Machine-learning estimates, not calculations

Within ML-predicted HSE06 hybrid DFT, Sr migration by the interstitial mechanism in BN (F-43m) (zinc-blende, charge +2) is found to have a migration barrier of 2.12 eV.